Predictions of a model fitted to DFT

We ran ML-r²SCAN on Ta3CoB5 (space group Amm2, #38) and found that its ħω_p is 3.74 eV.
We ran ML-r²SCAN on YLuSi (space group I4/mmm, #139) and found that its ħω_p is 2.48 eV.